Estimates, from a fitted model

Columns: ML-estimated bulk modulus B [GPa]; ML-estimated coefficient of thermal conductivity [W/(m K)]; ML-estimated volume per atom [Å³]; ML-estimated elastic modulus [GPa]; ML-estimated Debye temperature [K]
Sr(RuSe3)4, 85 2.0 20.4 110 270
RhMn7O12, 171 3.7 10.39 160 500
Al10Fe2Ti, 119 4.5 14.79 180 540
BaHg3Se4, 36.2 0.39 29.0 42 150
cesium ozonide (CsO3), 15.9 0.8 21.4 17 150
Ni2Mo3C0.15N0.85, 341 10 12.13 360 520
CaHfF6, 44.6 4.5 18.38 65 300
DyMg0.85Ag0.15Sn, 60 13 24.9 100 280